A fitted model's guesses for possibly hypothetical materials:

We ran ML-r2SCAN+rVV10 on a-Ga65Ge21Se14 (remark: a learned potential made the glass) and found that its Young's modulus is 73 GPa.